Estimates, from a fitted model

For each compound: ML-estimated melting point [kelvins]; ML-estimated bulk modulus [GPa]; ML-estimated formation enthalpy [eV/atom]; ML-estimated thermal conductivity [W m⁻¹ K⁻¹]; ML-estimated highest optical phonon frequency [cm⁻¹]
CaHf₂ (space group Fd3̄m) = 1600, 61, 0.01, 17, 185
GaH9C3 = 290, 8.4, -0.06, 2.6, 3125
RbGaH4 = 470, 10.1, -0.23, 2.0, 1821
K₂LaHo₂Cl₁₁ = 940, 26.0, -2.58, 0.8, 264
Pt₂S₃ = 1300, 65, -0.36, 26, 361
SeSBr₂ = 300, 9.8, -0.17, 0.9, 432
BaNaTbSb₂ = 1500, 36.0, -1.06, 1.3, 181
Lu₇Cd₅ = 1300, 62, -0.31, 21, 142
Bi₃Li₃SiSeS₇ = 1000, 40.4, -0.78, 0.64, 538
Er₂₆Ge₉Ru₈ = 1600, 81, -0.73, 1.1, 223
Na2Pt3Hg5 = 950, 82, -0.26, 43, 196
Zn₃Ga₈ = 410, 63, -0.05, 50, 233
DyZr = 1700, 58, -0.06, 15, 140
CdBi2 = 460, 38.2, 0.00, 8, 107
NdNa₃Cl₆ = 850, 22.0, -2.33, 1.0, 256
Cu₅Te₃ (space group I4/mcm) = 1100, 70, -0.14, 9, 205
CeB2 = 2500, 143, -0.70, 32, 714
Ag₃MoCl₆ = 680, 25.2, -0.82, 0.46, 343
AuSb = 720, 68, -0.05, 27, 141
SbPd₄ (space group P4̄2₁c) = 1300, 149, -0.37, 20, 200
Li₂H₅I₇ = 340, 9.3, -0.48, 1.0, 1634
Ag₃AsO₃ = 830, 46.4, -0.73, 0.68, 678
CdGe8 = 680, 65, 0.04, 16, 246
SbCl = 500, 17.2, -0.55, 1.2, 233